Estimates, from a fitted model

# ML-estimated Young's modulus [GPa]; ML-estimated Debye characteristic temperature [K]; ML-estimated volume per atom [Å³]; ML-estimated compression modulus [GPa]
Gd2Si4O11 | 125 480 12.73 100
Fe0.97Ni0.03 | 198 460 11.79 160
Cu0.32Bi1.5P0.5Se3 | 37.6 160 26.7 36
Ba0.42Ni4Sb10.39Sn1.61 | 110 250 23.0 80
AsNS | 44.8 270 19.26 25
NbScV | 79 250 18.68 100
Mg0.99Li0.01 | 45.4 400 23.4 35
V0.8Nb0.2N0.98 | 387 700 9.32 280
Ba2OF2 | 71 260 20.5 60
Zr0.22Ta0.78C | 496 610 11.30 310
Mo2AlC0.96O0.04 | 273 490 12.97 210
Hf2.36Sn0.64Au2 | 133 210 19.59 150
YCoAl | 117 360 18.17 90
Zr4AlN3 | 272 540 14.06 200
HfSiS4 (I41/amd, #141) | 94 340 20.8 80
Mn0.4V0.6AlCu2 | 149 360 13.25 130
Cs3Ta11H9N3 | 106 240 14.61 80
SrZrSb | 82 230 29.2 55
Hf6Ta4In7N3 (Fm-3m, #225) | 190 260 17.63 160
TiMn1.9Sn0.1 | 200 450 13.70 130
MnBi3 | 35.3 120 28.0 39
Fe1.05Mg0.95GeO4 | 176 560 10.65 160
AgBr0.6S0.4 | 26.5 140 23.1 39
Mn3GaSb | 112 290 16.24 72